Neural-network predictions for known or invented materials (not simulated directly):

When Y6CrSi2S14 (P1) is calculated with ML-HSE06 hybrid DFT, the estimated minimum direct band gap is 1.9 eV. When ZnIr(AsH3)4(AsO)(OH)Cl4 (Cmc21) is calculated with ML-HSE06 hybrid DFT, the estimated minimum direct band gap is 1.8 eV. We ran ML-r2SCAN+rVV10 on Ag2OsBr6 (P-31m) and found that its estimated minimum direct band gap is 0.3 eV. We ran ML-HSE06 hybrid DFT on KBeAg2IrCl8 (R-3) and found that its estimated minimum direct band gap is 3.8 eV. We ran ML-r2SCAN meta-GGA on BiSc3O6 (R3) and found that its estimated minimum direct band gap is 3.5 eV. We ran ML-r2SCAN meta-GGA on ScPTe (Pnma) and found that its estimated minimum direct band gap is 0.4 eV. We ran ML-HSE06 hybrid DFT on KPbSb (P63mc) and found that its estimated minimum direct band gap is 0.7 eV. We ran ML-r2SCAN meta-GGA on K3La3As6Ru2S22 (P-1) and found that its estimated minimum direct band gap is 1.4 eV.